Calculated results with some random noise added

approximate HSE predicts that N_O-F_O in baddeleyite-type HfO₂ (remark: F_O–N_O(+6) may not be converged; N_O(+5) may not be converged) has a binding energy (positive if they attract) (F_O(+1) + N_O(+5) → F_O–N_O(+6)) of -1.03 eV.